compound; method; interface energy per unit area [J/m²]
V3Pd on an AlN(0001) substrate; ML-r²SCAN; 2.26
TiSi2 on a SiGe(110) substrate; ML-r²SCAN; 1.45
LaCu2 on a Ge(001) substrate; ML-r²SCAN; -1.07
TiCu on a Cd2SeTe(110) substrate; ML-r²SCAN; 0.06
Cu3Se2 on a Cd2SeTe(001) substrate; ML-r²SCAN; 0.31
Nb3Ga on In2AsP(110); ML-r²SCAN; 0.23
Pt2Sn3 on InAlP2(001); ML-r²SCAN; 0.77
Ca3Au on a 4H-SiC(000-1) substrate; ML-r²SCAN; 1.35
MoIr3 on a CdS(10-10) substrate; ML-r²SCAN; 1.65
NbPt2 on a N-terminated diamond(001) substrate; ML-r²SCAN; 3.64
Ca5Si3 on 3C-SiC(001); ML-r²SCAN; 1.57
PtAl2 on a Ge(001) substrate; ML-r²SCAN; 0.97
Hf5Si3 on Si(001), with segregated Mo; ML-r²SCAN; 0.85
MgGa2 on In2AsP(001); ML-r²SCAN; 0.25
AuAl2 on CdTe(001); ML-r²SCAN; 0.81
Li on a ZnSe(110) substrate; ML-r²SCAN; -4.33
NbCrN on GaAs(001); ML-r²SCAN; 0.46
PdSn3 on a Si(001) substrate; ML-r²SCAN; 0.69
NiSb on an In2AsP(110) substrate; ML-r²SCAN; 0.76
LaSi on a ZnO(0001) substrate; ML-r²SCAN; -4.52
Co on an AlSb(001) substrate; ML-r²SCAN; 1.58
LaGa2 on an InP(001) substrate; ML-r²SCAN; -0.31
ScB2 on a CdZnTe2(110) substrate; ML-r²SCAN; 1.10
ErZn12 on a 4H-SiC(0001) substrate; ML-r²SCAN; 1.87
Cr on 4H-SiC(000-1); ML-r²SCAN; 2.40
TiPt8 on a c-BN(110) substrate; ML-r²SCAN; 3.48
Au3Cu on AlSb(001); ML-r²SCAN; 0.10
V2Ga5 on a Ge(001) substrate; ML-r²SCAN; 1.04
Nb3Ga2 on Si(001), with segregated Pd; ML-r²SCAN; 0.66
NiAl on a ZnS(001) substrate; ML-r²SCAN; 1.15
Ni3B on a GaN(000-1) substrate; ML-r²SCAN; 1.98
TiRu on a CdS(000-1) substrate; ML-r²SCAN; 0.41